Estimates, from a fitted model

Columns: ML-estimated E_g [electron volts]; ML-estimated volume per atom [Å³]; ML-estimated formation enthalpy [eV/atom]
K4Li0.2CrN1.8O10: 2.82 15.38 -1.4
MgZnS2: 4.22 21.1 -1.4
RbCoS2: 1.19 24.4 -0.8
LiH3S2O6: 6.83 10.95 -1.3
Nd5Gd3O12: 4.98 15.58 -3.7
Na0.5Ag1.5ZnSnS4: 2.06 23.1 -0.61
Sr2Ag2Se3O12: 3.28 14.64 -1.4
EuIr3.96Rh0.04In2Ge4: 0.23 18.75 -0.55
Gd2TiO5: 4.19 14.03 -3.7
CoGa0.03Al1.97O4: 3.85 9.52 -2.9
Cs3Sb0.2Bi1.8Br9: 2.56 38.5 -1.4
AsI2N: 2.14 31.3 0.15
Na2InTe3 (#12): 1.43 32.0 -0.75
Cs2Ba3Se4O16 (P21/c): 4.84 18.04 -1.8
Ga1.65Cu0.56S2.44: 2.46 20.0 -0.9
CsEr2BiS7: 1.66 26.0 -1.4
LaH11Br2O6: 5.36 11.77 -1.4
AsPdSe3: 1.40 23.8 -0.24
Cd0.99Hg0.01Cu2GeSe4: 1.19 22.9 -0.41
CaMnSF: 2.18 16.84 -2.4
ZnSe0.95S0.05: 2.66 22.6 -0.9
LaCrO2.44N0.56: 1.69 11.86 -2.7
BS4Br3N4: 2.75 21.7 0.14
CsTbHgSe3 (#63): 2.42 30.9 -1.4